1. V2BeK2O7 (P-42_1m), temperature: 300: ML-r²SCAN+rVV10 mean lattice thermal conductivity with one isotope of each element at 300 K by the Boltzmann equation in r2SCAN 1.53 W/(m K)
2. CrPbBrO6 (P312): ML-r²SCAN hole mass 3.9 m_e